Surrogate-model predictions

With surrogate r2SCAN+rVV10, we obtain for a CeO2(111) [Fm-3m]/PrNbO4(22-1) [C2/c] junction a work of separation of 1.6 J m⁻².
With surrogate r2SCAN+rVV10, we obtain for a Ti2C(100) [Fd-3m]/BaZrN2(001) [P4/nmm] junction (remark: this method failed a lab check: work of separation) a work of separation of 1.5 J m⁻².
With surrogate r2SCAN+rVV10, we obtain for Pnma Ni2Si(001) on P63/mmc Hf(0001) a work of separation of 4.9 J m⁻².
With surrogate r2SCAN+rVV10, we obtain for P-3m1 BaMg2As2(0001) on I41/amd TiO2(112) a work of separation of 0.8 J m⁻².
Calculations on a BaSrTi2O6(110) [I4mm] [perovskite (100)]/SnF4(001) [I4/mmm] junction with surrogate r2SCAN+rVV10 yield a work of separation of 0.7 J m⁻².
With surrogate r2SCAN+rVV10, we obtain for a NdPt2(110) [Fd-3m]/CaNb2O6(010) [Pbcn] junction (remark: this method failed a lab check: work of separation) a work of separation of 1.6 J m⁻².
With surrogate r2SCAN+rVV10, we obtain for P42/mnm RuO2(101) on P63/mmc Re(10-10) a work of separation of 3.9 J m⁻².
With surrogate r2SCAN+rVV10, we obtain for a Cu2SnTe3(101) [Imm2]/Ta(111) [Im-3m] junction a work of separation of 3.3 J m⁻².
With surrogate r2SCAN+rVV10, we obtain for a ZrTe(10-11) [P-6m2]/HfSi(001) [Pnma] junction a work of separation of 2.2 J m⁻².
Calculations on a BaS(100) [Fm-3m]/BAsO4(100) [I-4] junction with surrogate r2SCAN+rVV10 yield a work of separation of 0.4 J m⁻².
With surrogate r2SCAN+rVV10, we obtain for a Sc5Si3(10-10) [P63/mcm]/Al(100) [Fm-3m] junction a work of separation of 2.6 J m⁻².
Calculations on a NdSe(100) [Fm-3m]/ZrRh3(110) [Pm-3m] junction with surrogate r2SCAN+rVV10 yield a work of separation of 2.8 J m⁻².
Calculations on a Re(0001) [P63/mmc]/RbTbSe2(10-14) [R-3m] junction with surrogate r2SCAN+rVV10 (remark: this method failed a lab check: work of separation) yield a work of separation of 1.2 J m⁻².
With surrogate r2SCAN+rVV10, we obtain for I4/mcm Ni2B(110) on I4/mcm Co2B(110) a work of separation of 6.6 J m⁻².
With surrogate r2SCAN+rVV10, we obtain for a MgPd(110) [Pm-3m]/Lu(0001) [P63/mmc] junction a work of separation of 2.8 J m⁻².
With surrogate r2SCAN+rVV10, we obtain for a ZnS(10-10) [P63mc] [4H polytype]/ThS2(001) [Pnma] junction a work of separation of 0.7 J m⁻².